formula  functional  remark  electron barrier height [eV]
Ti4O5(101)/RuIn3(101) interface  ML-r2SCAN+rVV10 with HSE06 band edges  this method failed a lab check  0.24